* B(112̄0) with a BaZrO₃(110) overlayer, lattice match 3: ML-r²SCAN+rVV10 (remark: this method failed a lab check) work of separation W_sep 2.19 J/m^2
* Cs6Bi4O9 (space group P-1), (010) surface, from the bulk band edges: ML-r²SCAN E_vac − E_VBM 3.51 eV
* FrNa₄H₅ (space group C2/m): ML-r²SCAN+rVV10 electron effective mass m* 0.52 m0
* amorphous Si54La33Al13 oxynitride with 6% N: an ML model of a learned potential mass density ρm 3.90 g/cm³
* LaY₂Co₉ (space group R3̄m): ML-GGA-PBEsol room-temperature resistivity 74 μΩ cm
* Al₂SnO₅ (space group Cmcm), Mg interstitial: an ML model of the study of a defect (r²SCAN, against HSE06's band edges, with one trapped carrier's self-interaction removed) (remark: further charges may be stable) defect formation energy for a midgap Fermi level, minimized over the allowed atomic chemical potentials 0.07 eV
* GaAs0.9375P0.0625/Al0.375Ga0.625As0.25P0.75 on GaP(001): ML-HSE06 + spin-orbit coupling (remark: this method failed a lab check) CBM of the second layer relative to the first layer -0.17 eV
* ZnNiAgSn (space group P-3m1): ML-r²SCAN intraband plasma frequency 6.02 eV
* FeNb₃(PO₄)₆ (space group R3): ML-r²SCAN+U and HSE06 high-frequency dielectric constant 3.13
* Hf2InP (space group P63/mmc): ML-r²SCAN direction-averaged coefficient of linear thermal expansion (CLTE) at 300 K 8.5 ×10⁻⁶ K⁻¹
* SrZnPF (space group P4/nmm): ML-r²SCAN hole effective mass mh* 0.63 m0
* a-Ta₀.₅₄Zr₀.₄₃La₀.₀₃O₂.₂₅: ML-r²SCAN+rVV10 (remark: a learned potential made the glass) formation energy relative to the pure elements -3.31 eV/atom
* Si₇Ge₉Sb₇Te₂O₁₄ (space group P4̄): ML-HSE predicted energy band gap 0.51 eV
* Sn₂(PO₄)F (space group P4/nmm), substitutional Zn on the Sn site, under the most favorable growth conditions for the defect: ML-r²SCAN with HSE06 band edges (remark: further charges may be stable) formation energy (EF = Eg/2) 0.95 eV
* Al4GaB2As6P (space group Pm): ML-r²SCAN high-frequency dielectric constant 9.3
* Ag2HgSiSe4 (space group Fdd2), Ag on Si's site, in the growth that favours it most: ML-r²SCAN+rVV10 with HSE06 band edges (remark: further charges may be stable) formation energy (EF = Eg/2) 1.55 eV